{"compound": "Mo3Si/O-terminated diamond(001) Schottky contact", "method": "ML-r2SCAN with HSE06 band edges", "remark": "this method failed a lab check", "electron barrier [eV]": 3.16}